Estimated by a model fitted to DFT

CrB₄(001) (Pnnm) on Mg(101̄0) (P6₃/mmc)
functional: ML-predicted r2SCAN+rVV10
work of separation: 2.5 J/m²

Fm-3m KH(100) on P-4m2 AlInP2(001) [zincblende (100)]
functional: ML-predicted r2SCAN+rVV10
work of separation: 0.9 J/m²

LiZn(100) (Fd3̄m) on BN(0001) (P6₃/mmc)
functional: ML-predicted r2SCAN+rVV10
remark: this method failed a lab check: work of separation
work of separation: 0.3 J/m²

SrMg(111) (Pm3̄m) on HfSiO₄(100) (I4₁/amd)
functional: ML-predicted r2SCAN+rVV10
remark: this method failed a lab check: work of separation
work of separation: 1 J/m²

YCu₅(101̄0) (P6/mmm) on AlF₃(0001) (R3̄c)
functional: ML-predicted r2SCAN+rVV10
remark: this method failed a lab check: work of separation
work of separation: 1.5 J/m²

Ir₃Ge₇(110) (Im3̄m) on Y₅Si₃(101̄0) (P6₃/mcm)
functional: ML-predicted r2SCAN+rVV10
work of separation: 3 J/m²

TiAl-ended Ti₃AlN(111) (antiperovskite type)/Cu(111) interface
functional: ML-predicted r2SCAN+rVV10
remark: this method has passed no lab check, and failed one on pairs that react
work of separation: 3.7 J/m²

Im-3m Nb(110) on C2/m TaTe2(20-1)
functional: ML-predicted r2SCAN+rVV10
work of separation: 1.8 J/m²

NbSe₂(0001) (P6₃/mmc) on HfSi(001) (Pnma)
functional: ML-predicted r2SCAN+rVV10
work of separation: 1.3 J/m²

Pm(0001) (P6₃/mmc) on Co₂Si(100) (Pnma)
functional: ML-predicted r2SCAN+rVV10
work of separation: 4.1 J/m²

CdSnP₂(110) (I4̄2d) on BaZnF₄(010) (Cmc2₁)
functional: ML-predicted r2SCAN+rVV10
work of separation: 0.6 J/m²

Ce(111) on Ca-ended CaTiO3(010) (orthorhombic perovskite structure)
functional: ML-predicted r2SCAN+rVV10
remark: this method failed a lab check: a work of adhesion's change between two substrates
work of separation: 1.6 J/m²